Machine-learning estimates, not calculations

P3_121 BaZnO2(10-10)/F-43m InSb(110); ML-estimated r2SCAN+rVV10; work of separation 1 J/m²
Im-3m Fe(110) on Ibam Ba2ZnBi2(010); ML-estimated r2SCAN+rVV10 (remark: this method failed a lab check: work of separation); work of separation 1.5 J/m²
CuPd(110) on OsB2(210) (ruthenium diboride structure); ML-estimated r2SCAN+rVV10 (remark: this method has passed no lab check, and failed one on pairs that react); work of separation 3.3 J/m²
P63/mmc Ti2GaC(0001) on Fm-3m Rb2SnCl6(111); ML-estimated r2SCAN+rVV10 (remark: this method failed a lab check: work of separation); work of separation 2.5 J/m²